Neural-network predictions for known or invented materials

Task: estimate the ML-r2SCAN meta-GGA result for Ra₂Ru₃O₈ (C2/m).
Answer: valence-band hole effective mass 5 m0

Task: estimate the ML-r2SCAN+rVV10 result for ZrHSF (R3m).
Answer: enthalpy of formation -2.1 eV per atom

Q: What does ML-r2SCAN+rVV10 with HSE06 band edges give for the Cu₂CdSiTe₄(001)/trigonal SiO₂(011̄1) heterojunction?
A: The valence band discontinuity ΔE_v (positive if higher in Cu₂CdSiTe₄) is 4.2 eV.

Q: What does ML-HSE06 + SOC give for the junction between In₀.₅₆₂₅Al₀.₄₃₇₅P and In₀.₁₈₇₅Ga₀.₈₁₂₅As₀.₂₅P₀.₇₅ grown on GaAs(001) (remark: this method failed a lab check)?
A: The valence band discontinuity ΔE_v (positive if higher in In₀.₅₆₂₅Al₀.₄₃₇₅P) is -0.4 eV.

Q: What does ML-r2SCAN, quasi-harmonic to first order give for NbTcSbPtO₈ (P3̄m1)?
A: The r²SCAN orientation-averaged coefficient of linear thermal expansion at room temperature is 5 ppm/°C.

Task: estimate the ML-r2SCAN meta-GGA result for the NaTlO₂ (011̄2) surface (R3̄m) (from the bulk band edges).
Answer: valence band maximum below the vacuum level 5.8 eV

Q: What does ML-r2SCAN meta-GGA give for the a-ZrO₂/crystalline Zr₃ScN₄ interface, with 7 O/nm² at the interface (remark: a learned potential made the glass)?
A: The work of separation W_sep without relaxation is 4.8 J/m^2.

Q: What does ML-r2SCAN meta-GGA give for Zn4FeOTe4 (Cm) (remark: without LO-TO splitting)?
A: The maximum zone-center phonon frequency (no LO-TO splitting) is 416 cm⁻¹.

Q: What does ML-r2SCAN meta-GGA give for a-ZrO₂–Ta₂O₅–Nb₂O₅ (61.1 mol% ZrO₂, 22.2 mol% Ta₂O₅, 16.7 mol% Nb₂O₅) (remark: a learned potential made the glass)?
A: The static k value is 22.

Task: estimate the ML-r2SCAN meta-GGA result for Pd₇O (I4/m).
Answer: enthalpy of formation -0.1 eV per atom

Task: estimate the ML-DFT (PBEsol) result for Sr₂Nb₄O₇ (I4/mmm).
Answer: room-temperature resistivity 40 uOhm cm

Task: estimate the ML-HSE06 hybrid DFT result for KCIO₆ (P312).
Answer: high-frequency dielectric constant 2.7

Q: What does ML-r2SCAN meta-GGA give for NbGa3 on AlP(001)?
A: The interfacial energy γ is 1.2 J/m^2.

Task: estimate the ML-r2SCAN meta-GGA result for the (213) surface of InOsGe3 (I4mm).
Answer: surface energy γ 1.0 J/m^2

Task: estimate the ML-r2SCAN meta-GGA result for Y3MgSn2 (Cmcm).
Answer: predicted band-gap energy 0.0 eV

Q: What does ML-r2SCAN+rVV10 give for monolayer arsenene contacted by Hf(0001)?
A: The ideal work of separation (unrelaxed) is 3.5 J/m^2.

Task: estimate the ML-HSE06 hybrid DFT result for the (11-1) surface of Ca2GeS3 (Cc) (from the bulk band edges).
Answer: valence band maximum below the vacuum level 4.9 eV

Q: What does ML-HSE06 hybrid DFT give for ordered Cs₀.₅Na₀.₅Te (P6̄2m)?
A: The predicted band-gap energy is 1.1 eV.

Task: estimate the ML-r2SCAN meta-GGA result for Nb3FeOs2C3 (P2/m).
Answer: elastic shear modulus 151 GPa

Q: What does ML-r2SCAN meta-GGA give for La₁₇Mo₃TcO₃₆ (P1)?
A: The bulk modulus B_0 is 120 GPa.

Q: What does ML-r2SCAN with HSE06 band edges give for Ca at the Y position in YWN₃ (C2/c) (remark: further charges may be stable)?
A: The acceptor ionization energy (0/1-) is 0.4 eV.

Task: estimate the ML-r2SCAN meta-GGA result for crystalline Ti3MoC4 on amorphous Al2O3 (remark: a learned potential made the glass).
Answer: work of separation W_sep without relaxation 1.0 J/m^2

Task: estimate the ML-r2SCAN meta-GGA result for the Ba₂ErO₃F (001) surface (P4/nmm) (remark: 4f levels left out).
Answer: valence band maximum below the vacuum level 3.9 eV

Task: estimate the ML-r2SCAN with HSE06's shift result for a-Si₀.₄₂Ba₀.₃₈B₀.₂O₁.₀₁N₀.₃₄ (remark: a learned potential made the glass; this method failed a lab check).
Answer: predicted Tauc gap 4.8 eV

Task: estimate the ML-HSE06 + SOC result for the junction between Zn₀.₈₇₅Cd₀.₁₂₅Se and AlAs₀.₂₅P₀.₇₅ grown on GaAs(110) (remark: this method failed a lab check).
Answer: valence band discontinuity ΔE_v (positive if higher in Zn₀.₈₇₅Cd₀.₁₂₅Se) -0.2 eV

Task: estimate the ML-r2SCAN meta-GGA result for PdAsTe (Pnma).
Answer: bulk modulus B_0 71 GPa

Task: estimate the ML-r2SCAN+rVV10 with HSE06 band edges result for monolayer PbI₂ contacted by Ni(100) (remark: this method failed a lab check).
Answer: Schottky barrier Φ_n 1.0 eV

Q: What does ML-r2SCAN meta-GGA give for a TaPt₃ contact to O-terminated diamond(100)?
A: The interfacial energy γ is -0.9 J/m^2.

Q: What does ML-r2SCAN meta-GGA give for the (102) surface of Mn4CoMg (Amm2)?
A: The surface energy γ is 1.6 J/m^2.

Q: What does ML-r2SCAN meta-GGA give for K4Zn3Cd3S8O24 (P-6c2) (at 300 K)?
A: The isotopically pure κ_ph is 0.8 W/(m·K).

Q: What does an ML model of a dielectric-dependent hybrid + SOC give for the junction between PbHf₀.₂₅Sn₀.₇₅O₃ and Ba₀.₅Sr₀.₅Hf₀.₂₅Sn₀.₇₅O₃ grown on SrTiO₃(001) (remark: this method failed a lab check)?
A: The valence band discontinuity ΔE_v (positive if higher in PbHf₀.₂₅Sn₀.₇₅O₃) is 1.3 eV.

Task: estimate the ML-r2SCAN+U result for the CsCrF₄ (001) surface (P2₁/c).
Answer: surface energy γ 0.3 J/m^2